Surrogate-model predictions

carbon (C) [Fd-3m, no. 227], iodine–magnesium complex (IC–MgC); surrogate hybrid DFT (HSE06) (remark: shallow levels aren't counted); E_CBM - E(0/-) 1.59 eV
rutile tin(IV) oxide [P4₂/mnm, no. 136], vanadium interstitial migration, 5+ charge state; ML-hybrid DFT (HSE06); migration barrier 0.72 eV
quartz (silicon(IV) oxide) [P3₂21, no. 154], calcium–potassium complex (Ca_Si–Kᵢ); surrogate hybrid DFT (HSE06) (remark: shallow levels aren't counted); E(+/0) - E_VBM 1.93 eV
cubic scandium sesquioxide [Ia-3, no. 206], germanium–tellurium complex (GeSc–TeO); ML-hybrid DFT (HSE06); pairing energy (neutral defects, positive if bound) 1.31 eV
m-hafnium(IV) oxide, aluminum–copper complex (Al_Hf–Cuᵢ); ML-estimated hybrid DFT (HSE06); pairing energy (EF at midgap, positive if bound) 1.09 eV
HfZrO4 [Pc], Ca on Hf's site next to W on Zr's site, an ordered alloy; surrogate hybrid DFT (HSE06); pairing energy (Ca_Hf (q = -2) + W_Zr (q = +1) → (Ca_Hf-W_Zr) (q = -1), positive if bound) 0.57 eV
θ-aluminum(III) oxide [C2/m, no. 12], arsenic interstitial migration, 5+ charge state; estimated hybrid DFT (HSE06); migration barrier 2.21 eV
rhombohedral perovskite lanthanum aluminium oxide, niobium–scandium complex (NbLa–ScLa); surrogate hybrid DFT (HSE06); pairing energy (neutral defects, positive if bound) 0.11 eV
zinc blende Si₀.₅Ge₀.₅, carbon–nitrogen complex (C_Si–Nᵢ), ordered alloy; ML-predicted hybrid DFT (HSE06); pairing energy (C_Si (q = 0) + Nᵢ (q = +1) → (C_Si-Nᵢ) (q = +1), positive if bound) 0.84 eV
indium monophosphide (InP), zirconium–hydrogen complex (Zr_In–Hᵢ); ML-estimated hybrid DFT (HSE06) (remark: shallow levels aren't counted); E(2+/0) - E_VBM 0.81 eV
zircon-type ZrSiO₄, oxygen–chlorine complex (O_Si–Clᵢ); ML-hybrid DFT (HSE06) (remark: shallow levels aren't counted); E(-/2-) - E_VBM 4.85 eV
h-boron nitride, aluminum–copper complex (Al_B–Cuᵢ); ML-estimated hybrid DFT (HSE06); pairing energy (EF at the VBM, positive if bound) 0.51 eV
gallium mononitride (GaN), scandium interstitial migration, 3+ charge state; ML-DFT (r2SCAN); migration barrier 1.57 eV
magnesium monoxide (MgO), titanium–titanium complex (TiMg–TiMg); estimated hybrid DFT (HSE06); pairing energy (Ti_Mg (q = +2) + Ti_Mg (q = +2) → (Ti_Mg-Ti_Mg) (q = +4), positive if bound) -1.71 eV
sinoite (disilicon dinitride oxide), arsenic–antimony complex (AsO–SbSi); ML-predicted hybrid DFT (HSE06) (remark: shallow levels aren't counted); E(2+/+) - E_VBM 0.22 eV
beta-gallium sesquioxide [C2/m, no. 12], indium–iron complex (In_Ga–Feᵢ); ML-estimated hybrid DFT (HSE06); pairing energy (neutral defects, positive if bound) 0.07 eV
tetragonal germanium(IV) oxide, germanium-site carbon adjacent to interstitial vanadium; ML-estimated hybrid DFT (HSE06) (remark: shallow levels aren't counted); E(+/0) - E_VBM 3.32 eV
4H-carborundum [P6₃mc, no. 186], arsenic–chlorine complex (As_Si–Clᵢ); ML-estimated hybrid DFT (HSE06); pairing energy (neutral defects, positive if bound) 2.01 eV
zircon-type hafnium(IV) silicate, magnesium–tungsten complex (MgSi–WSi); estimated hybrid DFT (HSE06); pairing energy (Mg_Si (q = -1) + W_Si (q = +2) → (Mg_Si-W_Si) (q = +1), positive if bound) 0.88 eV
germanium (Ge), hydrogen–lithium complex (Hᵢ–Liᵢ); ML-predicted hybrid DFT (HSE06); pairing energy (Hᵢ (q = -1) + Liᵢ (q = +1) → (Hᵢ-Liᵢ) (q = 0), positive if bound) 0.92 eV
anatase titanium(IV) oxide [I4₁/amd, no. 141], antimony interstitial migration, 3+ charge state; surrogate DFT (r2SCAN); migration barrier 1.44 eV
tetragonal tin(II) oxide [P4/nmm, no. 129], antimony interstitial migration, 5+ charge state; ML-hybrid DFT (HSE06); migration barrier 1.5 eV
zinc telluride (ZnTe), yttrium–yttrium complex (YZn–YZn); estimated hybrid DFT (HSE06); pairing energy (neutral defects, positive if bound) 0.69 eV
wurtzite AlN [P63mc], Cd on Al's site next to a vacancy of N; ML-predicted hybrid DFT (HSE06); pairing energy (Cd_Al (q = -1) + v_N (q = +2) → (Cd_Al-v_N) (q = +1), positive if bound) 2.31 eV